Surrogate-model predictions

baddeleyite-type HfO2, pair made of a P substitutional on Hf and a Hf vacancy defect (PHf–VHf)
functional: ML-predicted HSE06
remark: shallow levels aren't counted
transition level (3−/5−) above E_v: 4.96 eV